ML estimates for real and hypothetical materials

BeSe [F-43m], Se migration by the vacancy mechanism, charge: -2, path: the easiest | ML-HSE06 on a learned potential's paths | diffusion energy barrier: 2.35 eV
rhombohedral lanthanum germanide LaGe3 [R-3m], La vacancy migration, path: the easiest | ML-r2SCAN on a learned potential's paths | diffusion energy barrier: 1.53 eV
Ba4Ag2TeW3O18 [Pnnm], Ag migration by the vacancy mechanism, charge: 3, path: the easiest | ML-r2SCAN on a learned potential's paths | diffusion energy barrier: 1.47 eV
tetragonal potassium strontium niobium oxide K2SrNb2O7 [I4/mmm], interstitial Sr diffusion, ion charge: 2, path: the easiest | ML-HSE06 on a learned potential's paths | diffusion energy barrier: 1.16 eV
tetragonal silver indium sulfide AgInS2 [I-42d], Ag vacancy migration, ion charge: 1, path: the easiest | ML-r2SCAN+rVV10 on a learned potential's paths | diffusion energy barrier: 0.58 eV
LaAuO3 [Amm2], La migration by the vacancy mechanism, charge: 3, path: the easiest | ML-r2SCAN on a learned potential's paths | diffusion energy barrier: 2.34 eV
tetragonal Al1 In2 Mo2 N6 Ta1 [I4/mmm], N vacancy migration, path: the easiest | ML-r2SCAN on a learned potential's paths | diffusion energy barrier: 1.83 eV
cubic CaIn3 intermetallic [Pm-3m], In vacancy migration, path: the easiest | ML-r2SCAN on a learned potential's paths | diffusion energy barrier: 0.48 eV
tetragonal barium lanthanum antimonide Ba3La2Sb4 [P41], Ba vacancy migration, ion charge: 2, path: the easiest | ML-HSE06 on a learned potential's paths | diffusion energy barrier: 0.96 eV
orthorhombic Ca1 Mg1 O4 Si1 [Pnma], Ca vacancy migration, ion charge: 2, path: the easiest | ML-HSE06 on a learned potential's paths | diffusion energy barrier: 1.08 eV
SrSnO3 [Cmce], O migration by the vacancy mechanism, charge: -2, path: the easiest | ML-r2SCAN on a learned potential's paths | diffusion energy barrier: 0.60 eV
trigonal calcium lanthanum sulfide Ca2LaS3 [P-3m1], S vacancy migration, path: the easiest | ML-r2SCAN on a learned potential's paths | diffusion energy barrier: 2.31 eV
Gd2Ti2O7 [Fd-3m], O migration by the vacancy mechanism, charge: -2, path: the easiest | ML-r2SCAN on a learned potential's paths | diffusion energy barrier: 0.36 eV
cubic Al1 B12 Ga3 P2 Sb4 [P-43m], interstitial Al diffusion, ion charge: 3, path: the easiest | ML-HSE06 on a learned potential's paths | diffusion energy barrier: 0.83 eV
orthorhombic manganese tin oxide MnSn3O8 [Immm], O vacancy migration, ion charge: -2, path: the easiest | ML-HSE06 on a learned potential's paths | diffusion energy barrier: 1.24 eV
triclinic Cd3 Mg2 S4 Te1 [P1], Te vacancy migration, ion charge: 1, path: the easiest | ML-r2SCAN on a learned potential's paths | diffusion energy barrier: 1.27 eV